Machine-learning estimates, not calculations

Rh (001)/Mo-terminated Mo3Si (001) (A15 type) by estimated r2SCAN+rVV10 (remark: this method has passed no lab check, and failed one on pairs that react) => work of interfacial separation per unit area 5.42 J/m^2
L10 MnPt (101)/hexagonal Ti (10-10) interface by estimated r2SCAN+rVV10 => interface separation energy 4.51 J/m^2
tetragonal CuAl2 (101)/fcc Pt (111) interface by estimated r2SCAN+rVV10 => interface separation energy 4.46 J/m^2
I-42m Zr3GeO8(001) on P2/c ScNbO4(110) by estimated r2SCAN+rVV10 => interface separation energy 1.36 J/m^2